Estimates for ideal, clean interfaces

estimated r²SCAN+rVV10 run on monoclinic TaSe3(10-1)/hexagonal GaN(0001)A junction (remark: this method failed a lab check: work of separation) finished: work of separation = 0.8 J/m²
estimated r²SCAN+rVV10 run on rutile-type IrO2(110)/TaN(11-20) [P-62m] junction finished: work of separation = 1.9 J/m²
estimated r²SCAN+rVV10 run on TiAl(101) coating on B2O3(01−11) (trigonal boria structure) (remark: this method failed a lab check: a work of adhesion's change between two substrates) finished: work of separation = 0.6 J/m²
estimated r²SCAN+rVV10 run on body-centered cubic Na(110)/tetragonal Ca4Sb2O(001) junction (remark: this method failed a lab check: work of separation) finished: work of separation = 0.4 J/m²